La2Au4GaCu (P-3m1) | ML-r²SCAN | average interband ε₂ between 800 and 2500 nm 35
ordered NiSi0.25Ge0.75 (Cm) | ML-r²SCAN | average interband ε₂ between 800 and 2500 nm 27
Au3NiNp (P4mm) | ML-r²SCAN | average interband ε₂ between 800 and 2500 nm 43
In3MnHf4 (P4/mmm) | ML-r²SCAN | average interband ε₂ between 800 and 2500 nm 30
ReAs2B2 (I4/mmm) | ML-r²SCAN | average interband ε₂ between 800 and 2500 nm 9
Pd10LaSr (Pmmm) | ML-r²SCAN | average interband ε₂ between 800 and 2500 nm 35
ZnNi8Ca3 (R3m) | ML-r²SCAN | average interband ε₂ between 800 and 2500 nm 47
Pt3PdInTi (C2/m) | ML-r²SCAN | average interband ε₂ between 800 and 2500 nm 40